According to ML-r²SCAN+rVV10 with HSE06 band edges, the Ta(100)/Bi2Te3 monolayer junction (remark: this method failed a lab check) has an electron barrier of -0.54 eV.

At the ML-r²SCAN+rVV10 with HSE06 band edges level, the Cd(10-10)/h-BN monolayer junction (remark: this method failed a lab check) shows an electron barrier of 2.71 eV.

According to ML-r²SCAN+rVV10 with HSE06 band edges, the Pb(110)/SnS2 monolayer junction (remark: this method failed a lab check) has an electron barrier of 0.16 eV.

At the ML-r²SCAN+rVV10 with HSE06 band edges level, monolayer GaTe on AuIn2(111) (remark: this method failed a lab check) shows an electron barrier of 0.59 eV.